Machine-learning estimates, not calculations

wurtzite AlN, substitutional Fe on the Al site and Nb on the Al sublattice side by side | ML-HSE06 | binding energy (positive if they attract) (Fe_Al(-1) + Nb_Al(+1) → Fe_Al–Nb_Al(0)) 1.06 eV
monoclinic HfO2 (space group P21/c), nearest-neighbour pair of As at a site normally held by Hf and the Hf_O substitutional defect | estimated HSE06 | fixed-charge binding energy for As_Hf(-1) + Hf_O(+2) → As_Hf–Hf_O(+1) 4.09 eV
α-Al2O3, Ge at an Al site paired with Sn replacing an Al atom | ML-predicted HSE06 | binding energy (Fermi level at the valence band's top) -0.45 eV
diamond cubic Si, interstitial Co beside a Pd atom occupying a Si site | estimated HSE06 | fixed-charge binding energy (q = -1) 1.17 eV
hexagonal La2O3, substitutional Ba on the La sublattice next to Sr substituting for La | ML-HSE06 (remark: shallow levels aren't counted) | transition level above valence band (0/-2) 0.87 eV
InGaZnO4 (space group P2/m), Be on Ga's site next to Sc on Zn's site, an ordered alloy | ML-HSE06 (remark: shallow levels aren't counted) | +1/0 ionization level above the VBM 0.4 eV
zircon, ZrSiO4, La_Si substitution next to the oxygen vacancy | ML-predicted HSE06 | binding energy associated with La_Si(-1) + v_O(+2) → La_Si–v_O(+1) 3.15 eV
cubic BN, vacancy on the B site paired with a Fe atom at an interstitial site | ML-predicted HSE06 | stabilization energy of the pair in v_B(-1) + Fe_i(+1) → v_B–Fe_i(0) 5.07 eV
rutile (titania), iron interstitial paired with a vanadium interstitial | ML-predicted HSE (remark: shallow levels aren't counted) | (2+/3+) CTL above the VBM 2.52 eV
zinc-blende GaAs, 1NN complex of the Be-on-Ga substitution with Li on the Ga sublattice | ML-HSE06 | pair binding energy at total charge -2 -0.16 eV
wurtzite GaN (space group P63mc), Re on Ga's site next to Re on Ga's site | estimated HSE06 | neutral-state association energy 1.1 eV
α-quartz SiO2 (space group P3221), C on O's site next to interstitial Cr | ML-predicted HSE06 | reaction energy gain for C_O(-2) + Cr_i(0) → C_O–Cr_i(-2) 1.28 eV
SiC (space group F-43m), migration of interstitial Re, 3C, charge 0 | ML-predicted HSE06 | kinetic barrier to long-range diffusion 2.06 eV
monoclinic ZrO2, B substituting for Zr paired with a vacancy on the O site | ML-predicted HSE06 | binding energy associated with B_Zr(-1) + v_O(+2) → B_Zr–v_O(+1) 1.65 eV
SiGe, +3 state of the Al interstitial, ordered zinc-blende | estimated r2SCAN | activation energy for migration 0.92 eV
hafnon, HfSiO4, single O vacancy immediately neighbouring a single Hf vacancy | ML-estimated HSE06 (remark: shallow levels aren't counted) | +2/0 thermodynamic level (from VBM) 1.25 eV